Q: What does ML-r2SCAN with HSE06 band edges give for a native O interstitial in CoGaO<sub>2</sub> [R-3m, no. 166] (remark: further charges may be stable)?
A: The transition level above valence band (+1/0) is 0.8 eV.

Q: What does ML-r²SCAN give for a Hf<sub>2</sub>Zr<sub>6</sub>Sr(11-23) slab [R3m, no. 160]?
A: The surface energy is 1.4 J/m².